Machine-learning estimates, not calculations

When a TmN(100)/La2Sn2O7(100) junction is calculated with ML-estimated r2SCAN+rVV10, the work of separation is 1.13 J/m². When a rhombohedral MoS2(0001)/AgLaOS(001) junction is calculated with ML-estimated r2SCAN+rVV10, the work of separation is 0.7 J/m². We ran ML-estimated r2SCAN+rVV10 on P63/mcm Sc5Ge3(0001) on P63mc CdS(10-10) (remark: this method failed a lab check: work of separation) and found that its work of separation is 1.88 J/m². We ran ML-estimated r2SCAN+rVV10 on a Co2FeAl(110)/TbAs(100) junction and found that its work of separation is 2.1 J/m². We ran ML-estimated r2SCAN+rVV10 on a V3Sb(110)/trigonal SiO2(10-11) junction (remark: this method failed a lab check: work of separation) and found that its work of separation is 3.62 J/m². When the interface between Re(0001) and corundum-type Al2O3(11−20) is calculated with ML-estimated r2SCAN+rVV10 (remark: this method failed a lab check: a work of adhesion's change between two substrates), the work of separation is 1.59 J/m². When a hexagonal Co(0001)/BaGeF6(11-20) junction is calculated with ML-estimated r2SCAN+rVV10 (remark: this method failed a lab check: work of separation), the work of separation is 0.4 J/m². We ran ML-estimated r2SCAN+rVV10 on a Pd3S(001)/TiSi2(001) [Fddd] junction and found that its work of separation is 3.16 J/m².